# ML estimates for known or invented materials (not calculations)

Within an ML model of a learned potential, amorphous Ga32Se68 is found to have a mass density ρm of 4.46 g cm⁻³.
Within an ML model of the study of adsorption in HSE06 (starting from r²SCAN's structures), the (131) orthorhombic SrPdSn3 surface (space group Cmmm) is found to have an energy of adsorption of H2O from the Heyd–Scuseria–Ernzerhof (HSE06) functional of -0.72 eV.